These calculated values have been blurred a little, so none is exact

| compound | symmetry | case | method | remark | result |
|---|---|---|---|---|---|
| m-hafnium oxide | - | pair made of a magnesium-on-hafnium substitution and a niobium-on-hafnium substitution | approximate HSE06 hybrid DFT | - | transition level above valence band (-1/-2) 4.1 eV |
| magnesium oxide | Fm-3m | Ag_i migration, rock-salt, 1+ charge state | approximate r2SCAN meta-GGA | - | migration barrier (in all three dimensions) 0.36 eV |
| alpha-Al2O3 | R-3c | N on O's site next to a vacancy of O | approximate HSE06 hybrid DFT | - | transition level above valence band (+1/0) 4.65 eV |
| HZO | Pc | pair made of a scandium-on-hafnium substitution and a titanium-on-hafnium substitution, ordered alloy phase | approximate HSE06 hybrid DFT | - | binding energy (positive if they attract) (Sc_Hf(-1) + Ti_Hf(-2) → Sc_Hf–Ti_Hf(-3)) 0.06 eV |
| 4H-silicon carbide | - | pair made of silicon on the carbon site and the hydrogen interstitial | approximate HSE06 hybrid DFT | - | binding energy (positive if they attract) (Fermi level at mid-gap) 0.25 eV |
| quartz (silica) | P3221 | pair made of an aluminum-on-silicon substitution and a tin-on-silicon substitution | approximate HSE06 hybrid DFT | - | binding energy (positive if they attract) (Fermi level at mid-gap) -0.17 eV |
| monoclinic zirconia | P21/c | pair made of a chlorine-on-oxygen substitution and a nitrogen-on-oxygen substitution | approximate HSE06 hybrid DFT | the host may rearrange around Cl_O–N_O(+2) | transition level above valence band (+3/+2) 1.68 eV |
| wurtzite aluminum nitride | P63mc | pair made of a gallium-on-aluminum substitution and interstitial nitrogen | approximate HSE06 hybrid DFT | - | transition level above valence band (-1/-3) 5.21 eV |
| zinc-blende AlAs | F-43m | Si on Al's site next to Te on As's site | approximate HSE06 hybrid DFT | - | binding energy (positive if they attract) (Fermi level at the valence band's top) -0.53 eV |
| scandium oxide | Ia-3 | K_i migration, bixbyite, 1+ charge state | approximate r2SCAN meta-GGA | - | migration barrier (in all three dimensions) 1.7 eV |
| beryllium oxide | P63mc | vacancy-assisted diffusion of substitutional nitrogen on oxygen sites, wurtzite, 1+ charge state | approximate HSE06 hybrid DFT | - | migration barrier (within the (0 0 1) plane) 2.86 eV |
| diamond cubic Si | Fd-3m | Pt on Si's site next to interstitial F | approximate HSE06 hybrid DFT | - | transition level above valence band (0/-1) 1.02 eV |